Surrogate-model predictions

ML-r²SCAN+rVV10 run on Ti4O5 (100) on top of Rh (100) finished: work of separation W_sep = 4.22 J/m^2
ML-r²SCAN+rVV10 run on ZnAl2Se4 (100) on top of NdAlO3 (01-12) finished: work of separation W_sep = 0.77 J/m^2
ML-r²SCAN+rVV10 run on P6/mmm CoSn(20-21) on Fm-3m NbN(100) finished: work of separation W_sep = 1.98 J/m^2
ML-r²SCAN+rVV10 run on CoGa (110) on top of ScSi (010) finished: work of separation W_sep = 2.55 J/m^2
ML-r²SCAN+rVV10 run on Fm-3m TaN(100) on Pnma LaGaO3(100) (remark: this method failed a lab check: work of separation) finished: work of separation W_sep = 2.03 J/m^2
ML-r²SCAN+rVV10 run on ThTe (111) on top of WSi2 (110) finished: work of separation W_sep = 2.73 J/m^2
ML-r²SCAN+rVV10 run on YB4 (001) on top of FeCo (110) finished: work of separation W_sep = 3.42 J/m^2
ML-r²SCAN+rVV10 run on cubic ZrO2 (111) on top of BaCl2 (001) finished: work of separation W_sep = 0.46 J/m^2
ML-r²SCAN+rVV10 run on AlGaAs2 (100) [zincblende (110)] on top of BaSnO3 (110) finished: work of separation W_sep = 1.95 J/m^2
ML-r²SCAN+rVV10 run on Bi4Se3 (0001) on top of TaB2 (10-11) finished: work of separation W_sep = 0.76 J/m^2
ML-r²SCAN+rVV10 run on PtSe2 (0001) on top of ThRh3 (111) finished: work of separation W_sep = 1.89 J/m^2
ML-r²SCAN+rVV10 run on Ti3O (0001) on top of TiTe2 (0001) finished: work of separation W_sep = 2.13 J/m^2
ML-r²SCAN+rVV10 run on Ti-terminated Ti2GaC (0001) (211 MAX type)–Ir (111) interface (remark: this method has passed no lab check, and failed one on pairs that react) finished: work of separation W_sep = 6.16 J/m^2
ML-r²SCAN+rVV10 run on Si-terminated La2SiO5 (010) (X1 oxyorthosilicate type)–Os (0001) interface (remark: this method failed a lab check: a work of adhesion's change between two substrates) finished: work of separation W_sep = 1.14 J/m^2
ML-r²SCAN+rVV10 run on Pm-3n Nb3Te(110) on Fd-3m Y2Ti2O7(110) (remark: this method failed a lab check: work of separation) finished: work of separation W_sep = 1.67 J/m^2
ML-r²SCAN+rVV10 run on AlInP2 (112) [zincblende (110)] on top of tetragonal BaTiO3 (110) finished: work of separation W_sep = 1.52 J/m^2
ML-r²SCAN+rVV10 run on TiIr3 (100) on top of WC (10-11) finished: work of separation W_sep = 5.43 J/m^2
ML-r²SCAN+rVV10 run on NaH (100) on top of SrMg2Sb2 (0001) finished: work of separation W_sep = 0.56 J/m^2
ML-r²SCAN+rVV10 run on Fm-3m Al(110) on Pnma MoO3(100) (remark: this method failed a lab check: work of separation) finished: work of separation W_sep = 2.19 J/m^2
ML-r²SCAN+rVV10 run on YPt2 (110) on top of YGe (111) finished: work of separation W_sep = 2.67 J/m^2
ML-r²SCAN+rVV10 run on TiSi2 (010) (C54 structure)–Ir (001) interface (remark: this method has passed no lab check, and failed one on pairs that react) finished: work of separation W_sep = 5.16 J/m^2
ML-r²SCAN+rVV10 run on TiSi2 (001) [Cmcm] on top of Nb3Si2 (100) finished: work of separation W_sep = 3.97 J/m^2
ML-r²SCAN+rVV10 run on YNi2 (100) on top of NiSb2 (010) finished: work of separation W_sep = 2.81 J/m^2
ML-r²SCAN+rVV10 run on InAs (100) on top of SiSe2 (010) finished: work of separation W_sep = 0.39 J/m^2
ML-r²SCAN+rVV10 run on TaN (10-10) [P-6m2] on top of Zn2SnO4 (001) [spinel (100)] (remark: this method failed a lab check: work of separation) finished: work of separation W_sep = 1.8 J/m^2
ML-r²SCAN+rVV10 run on Pm-3m TmAu(111) on Cmce Ga(001) finished: work of separation W_sep = 2.29 J/m^2
ML-r²SCAN+rVV10 run on AlAs (110) on top of MgSiAs2 (001) finished: work of separation W_sep = 1.18 J/m^2
ML-r²SCAN+rVV10 run on Ti3AlC (111) on top of Cu3Al (100) finished: work of separation W_sep = 3.56 J/m^2
ML-r²SCAN+rVV10 run on Fm-3m DyH2(111) on I4/mmm La2O2Te(101) (remark: this method failed a lab check: work of separation) finished: work of separation W_sep = 0.68 J/m^2
ML-r²SCAN+rVV10 run on I4/mcm TiSb2(101) on Pnma PdSi(111) finished: work of separation W_sep = 1.95 J/m^2
ML-r²SCAN+rVV10 run on Ta3AlC2 (0001) on top of K2Pt (110) (remark: this method failed a lab check: work of separation) finished: work of separation W_sep = 2.04 J/m^2
ML-r²SCAN+rVV10 run on CuAl2 (110) on top of tetragonal MoO2 (100) finished: work of separation W_sep = 2.37 J/m^2